# A fitted model's guesses for real and hypothetical materials

bilayer of TiVSe$_{4}$; ML-r²SCAN+rVV10 (remark: this method failed a lab check); work of adhesion 0.349 J/m2
SrAgP(0001) on Ba$_{2}$ZnSb$_{2}$(011); ML-r²SCAN+rVV10 with HSE06 band edges; valence-band offset (SrAgP minus Ba$_{2}$ZnSb$_{2}$) 0.40 eV
triclinic CaHf$_{7}$N$_{10}$ [P1, #1], (10$\bar{3}$) surface; ML-r2SCAN; γ$_{surf}$ 1.37 J/m2
tetragonal GaRu$_{2}$Au$_{6}$ [I4/mmm, #139]; ML-PBEsol; intrinsic resistivity at 300 K 18.0 micro-ohm cm
monoclinic AgZnBeAlTe$_{4}$ [Pc, #7]; ML-r²SCAN+rVV10 (remark: without LO-TO splitting); top zone-centre optical mode 429 cm-1
amorphous Cu17As23S60; ML-r²SCAN+rVV10 (remark: a learned potential made the glass); density (d) 3.35 g cm⁻³
a-Al$_{2}$O$_{3}$ covered by Mo$_{3}$Si; ML-r2SCAN (remark: a learned potential made the glass); rigid work of separation 1.62 J/m2
Sc4PdPtO8 [Cm]; ML-r²SCAN, quasi-harmonic to first order; r²SCAN orientation-averaged coefficient of linear thermal expansion at 300 K 5.5 ×10⁻⁶ K⁻¹
monoclinic ordered Sr$_{2.25}$Ca$_{0.75}$Li$_{3}$Sb$_{4}$ [C2, #5], (10$\bar{2}$) surface, from the bulk band edges; ML-HSE06; VBM depth below vacuum 3.80 eV
tetragonal Sr$_{2}$AsO$_{4}$ [I4/mmm, #139], (110) surface; ML-r2SCAN; work function Φ 3.74 eV
tetragonal In$_{2}$AlAs$_{3}$ [I$\bar{4}$m2, #119], (101) surface; ML-r2SCAN; VBM depth below vacuum 5.22 eV
CaCo4O9 [P4/n], neutral Co vacancy, Co-rich; ML-r²SCAN+U; energy of formation 5.15 eV
Si$_{20.6}$Sc$_{11.1}$Mg$_{7.9}$O$_{50.2}$N$_{10.3}$ glass; ML-HSE06 (remark: a learned potential made the glass); estimated electronic band gap taking tail states into account 4.52 eV
In-Al-Sn-O glass (cation ratio In:Al:Sn = 66:20:14); ML-r²SCAN+rVV10 (remark: a learned potential made the glass); density (d) 6.25 g cm⁻³
Ba2Ca3CdF12 [P-1], La on Ba's site; ML-HSE06 (remark: further charges may be stable); (0/1+) thermodynamic transition level above the valence band edge 6.22 eV
Lu2Zr3Zn4Bi4Pd4 [P3121]; ML-PBEsol; bulk modulus B 103 GPa
IrNb9S20 [P-1]; ML-r²SCAN+rVV10; E$_{f}$ -1.13 eV atom⁻¹
Zr2Bi [I4/mcm], (001) surface; ML-r2SCAN; γ$_{surf}$ 1.19 J/m2
Pmn21 Cu2ZnSiS4(110) on P42/nmc HfO2(101); ML-r²SCAN+rVV10 with HSE06 band edges; valence-band offset (Cu$_{2}$ZnSiS$_{4}$ minus HfO$_{2}$) 3.07 eV
film of Ru(0001) on Al-terminated Ta$_{2}$AlC(0001); ML-r²SCAN+rVV10 (remark: this method failed a lab check); interfacial work of separation 4.93 J/m2
triclinic Ca$_{3}$Mg$_{3}$Mn$_{2}$Sn$_{6}$O$_{21}$ [P1, #1]; ML-r2SCAN; bulk modulus B 144 GPa
orthorhombic Ba$_{4}$YLu$_{2}$Sn$_{8}$Rh$_{10}$ [Cmm2, #35]; ML-r2SCAN; bulk modulus B 66 GPa
film of CuAu(101) on ZnTiO$_{3}$(10$\bar{1}$4); ML-r²SCAN+rVV10 with HSE06 band edges; electron Schottky barrier 1.55 eV
tetragonal Hf$_{2}$B [I4/mcm, #140], (101) surface; ML-r2SCAN; work function Φ 3.28 eV